Approximate values from a learned model for possibly hypothetical materials (not simulated directly)

According to ML-r²SCAN+rVV10, amorphous La77Ba16Hf7 oxide (remark: a learned potential made the glass) has a density of 6.23 g/cm³.